Estimated by a model fitted to DFT

RbYS2(10-11) [R-3m] grown on La2O2Te(102) [I4/mmm]; ML-predicted r²SCAN+rVV10; work of separation 0.6 J/m²